| formula | symmetry | case | method | result |
|---|---|---|---|---|
| (100)-oriented orthorhombic Al5Pt4Rh3Sn surface | I222 | - | ML-DFT (r2SCAN) | r²SCAN ΔE_ads(H) -0.42 eV |
| (210)-oriented cubic Ir3Pt8ScSi2 surface | P-43m | - | ML-DFT (r2SCAN) | r²SCAN ΔE_ads(O) -0.51 eV |
| (001)-oriented monoclinic Rh6TaZr5 surface | C2/m | - | ML-RPBE | RPBE adsorption energy of OH -1.55 eV |
| MnAg8 | I4/mmm | (301) surface | ML-DFT (r2SCAN) | r²SCAN ΔE_ads(H) 0.00 eV |
| (110)-oriented monoclinic FeMo4O15Sr5 surface | C2/m | - | ML-RPBE | adsorption energy of atomic oxygen at the GGA-RPBE level -1.10 eV |
| BaLaCu3Pb3O8 | I4/mmm | (001) surface | an ML model of the study of adsorption in HSE06 (starting from r²SCAN's structures) | E_ads(S) from HSE06 0.34 eV |
| (110)-oriented cubic BiSc7 surface | Fm-3m | - | ML-RPBE | adsorption energy of atomic hydrogen at the GGA-RPBE level -0.99 eV |
| (102)-oriented tetragonal NPt12Zn3 surface | P4/mmm | - | ML-RPBE | adsorption energy of atomic nitrogen at the GGA-RPBE level 0.42 eV |
| (0001)-oriented CHf2Pb MAX phase surface | - | - | an ML model of the study of adsorption in HSE06 (starting from r²SCAN's structures) | E_ads(H) from HSE06 -1.61 eV |
| SeZn | C2/m | (11-1) surface | an ML model of the study of adsorption in HSE06 (starting from r²SCAN's structures) | E_ads(H) from HSE06 1.75 eV |
| (01-1)-oriented triclinic Br4NaTe surface | P-1 | - | ML-DFT (r2SCAN) | DFT-r2SCAN OOH adsorption energy 4.54 eV |
| (001)-oriented tetragonal HgMg2Sn2Te5 surface | I-4m2 | - | an ML model of the study of adsorption in HSE06+D4 (starting from r²SCAN+rVV10's structures) | E_ads(O) from HSE06+D4 1.36 eV |
| (110)-oriented orthorhombic K2Ni2Si surface | Cmmm | - | ML-DFT (r2SCAN) | r²SCAN ΔE_ads(H) -0.40 eV |
| (102)-oriented monoclinic O6SeU surface | P2_1/c | - | ML-RPBE | adsorption energy of atomic nitrogen at the GGA-RPBE level 2.91 eV |
| ScZr2Ir | Immm | (013) surface | ML-RPBE | adsorption energy of atomic oxygen at the GGA-RPBE level -3.10 eV |
| (10-10)-oriented hexagonal Sc2SeTe2 surface | P6_3/mmc | - | ML-DFT (r2SCAN) | r²SCAN ΔE_ads(O) -0.43 eV |